Within ML-r2SCAN, OCu₃Se₃ (R3̄, #148) is found to have a dielectric loss factor ε″ at 633 nm wavelength of 7. NiRhFePt (Pmmm, #47) was studied in ML-r2SCAN, where its dielectric loss factor ε″ at 633 nm wavelength equals 39.